Estimated by a model fitted to DFT

estimated HSE06 gives the 0 state of interstitial Be atoms in BN (hexagonal) a migration energy of 0.27 eV.
ML-HSE06 predicts that the complex formed by Cr in an interstitial position and vanadium in an interstitial position in diamond cubic Si in Fd-3m (remark: shallow levels aren't counted) has a transition level above valence band (+1/0) of 1.06 eV.
ML-estimated r2SCAN predicts that interstitial Sr, q = +2 in quartz-type GeO2 has a migration barrier of 0.36 eV.
ML-predicted HSE06 predicts that Ag on Sr's site next to Al on Ti's site in tetragonal SrTiO3 in I4/mcm has a binding energy when E_F lies at the conduction band's bottom of -0.04 eV.